# Neural-network predictions for possibly hypothetical materials (not simulated directly)

With ML-r2SCAN+rVV10, we obtain for the neutral O vacancy in SrFe4As2O24S4 in #70 (O-rich) a formation energy of 2.1 eV.
Calculations on Ir as a dilute alloying solute in fcc Cu with ML-r2SCAN yield a heat of solution from its element of 0.3 eV.
Calculations on amorphous (ZrO2)0.527(SiO2)0.258(BaO)0.14(La2O3)0.075 with ML-r2SCAN (remark: a learned potential made the glass) yield a static dielectric constant of 17.
Calculations on Hf3Ca on amorphous HfO2 with ML-r2SCAN (remark: a learned potential made the glass) yield a unrelaxed work of separation of 3.0 J/m².